Predictions of a model fitted to DFT for known or invented materials.

We ran ML-r2SCAN meta-GGA on CaRhCuIn [F-43m] and found that its bulk modulus B_0 is 90 GPa. We ran ML-r2SCAN+rVV10 on lithium(110) bonded to yttrium fluoride (111) (remark: this method failed a lab check) and found that its ideal work of separation (W_sep) is 0.80 J/m^2.